Estimates for ideal, clean interfaces

According to surrogate r2SCAN+rVV10, P4/mmm NbIr(110) on Pnma ZrPtGe(100) has an ideal work of separation of 4.35 J m⁻². According to surrogate r2SCAN+rVV10, Ti(0001) deposited on baddeleyite-type ZrO2(111) (remark: this method failed a lab check: a work of adhesion's change between two substrates) has an ideal work of separation of 2.8 J m⁻². At the surrogate r2SCAN+rVV10 level, a pyrite-type PdAs2(111)/rhombohedral Sb2Te3(0001) junction (remark: this method failed a lab check: work of separation) shows an ideal work of separation of 0.86 J m⁻². According to surrogate r2SCAN+rVV10, Pm-3m Ti3AlN(111) on P63/mmc Lu(0001) has an ideal work of separation of 3.44 J m⁻². According to surrogate r2SCAN+rVV10, an orthorhombic Ge2ON2(100)/TiO2(101) (I41/amd) junction has an ideal work of separation of 2.04 J m⁻². At the surrogate r2SCAN+rVV10 level, a cubic Cs2PbCl6(111)/rhombohedral KPrS2(0001) junction shows an ideal work of separation of 0.56 J m⁻².